According to ML-r2SCAN+U, GdFeO3 (space group P63cm) (remark: without LO-TO splitting) has a highest zone-center phonon of 694 cm-1.

According to ML-r2SCAN+rVV10 with HSE06 band edges, Fm-3m LiH(100) on F-43m LuNiSb(100) has a valence offset (film less substrate) of -2.80 eV.

At the ML model of a dielectric-dependent hybrid + SOC level, a La$_{0.5}$Y$_{0.5}$Al$_{0.5}$Sc$_{0.5}$O$_3$/BiSc$_{0.5}$Al$_{0.5}$O$_3$ heterostructure, (001) orientation, at the in-plane lattice constant of Ba$_{0.5}$Sr$_{0.5}$HfO$_3$ (remark: this method failed a lab check) shows a hole barrier from the first layer into the second of -0.67 eV.

According to ML-r2SCAN+rVV10, amorphous silicon boron tin oxide (B/(Si+B+Sn) = 0.4, Sn/(Si+B+Sn) = 0.07) (remark: a learned potential made the glass) has a formation energy of -2.70 eV/atom.

At the ML-r2SCAN+rVV10 level, ZnSb4S7 (space group C2/m) shows a formation energy of -0.34 eV/atom.

At the ML-r2SCAN with HSE06's shift level, a-Se-Ge-Te-P (28 at.% Ge, 23 at.% Te and 11 at.% P, balance Se) (remark: a learned potential made the glass; this method failed a lab check) shows an estimated Tauc gap of 0.93 eV.

At the ML-DFT (r2SCAN) level, Cs₄Co₂Mo₂N₇(102̄) (space group P1̄) shows an ionization potential of 1.84 eV.

At the ML-DFT (r2SCAN) level, Na₆Ag₅(100) (space group Immm) shows a work function of 2.72 eV.

According to ML-DFT (r2SCAN), the Al₃Ga–ZrO₂ interface (remark: a learned potential made the glass; this method failed a lab check) has an effective work function of 3.69 eV.

According to ML-DFT (r2SCAN), the crystalline Zr₃ScC₄–HfSiO₄ interface, with 4.5 O/nm² at the interface (remark: a learned potential made the glass) has a unrelaxed work of separation of 2.17 J/m².

According to ML-DFT (r2SCAN), amorphous Si64Fe31B5 (remark: a learned potential made the glass) has a formation energy of 0.05 eV/atom.

According to ML-r2SCAN+rVV10, AgMg(110) on Si-ended CoSi(111) (FeSi structure) (remark: this method failed a lab check) has a work of separation of 2.40 J/m².

At the ML-r2SCAN+rVV10 level, PdAsS (2L) (remark: this method failed a lab check) shows a work of separation of 0.458 J/m².

At the ML-DFT (r2SCAN) level, Bi₁₅YV₁₆Te₆₄ (space group I4̄m2) shows a formation energy of -0.35 eV/atom.

At the ML-r2SCAN+rVV10 level, amorphous In37Zn36Ge27 oxide (remark: a learned potential made the glass) shows a Young's modulus of 92 GPa.

According to ML-r2SCAN with HSE06 band edges, the Y₃Si₅/4H-SiC(0001) interface (remark: this method failed a lab check) has an electron barrier of 1.09 eV.